Estimates from a network trained on simulations for possibly hypothetical materials (not calculations).

* tetragonal Ti7HF29 (I41md): ML-r2SCAN + spin-orbit coupling valence-band spin-splitting coefficient α 0.0565 eV Å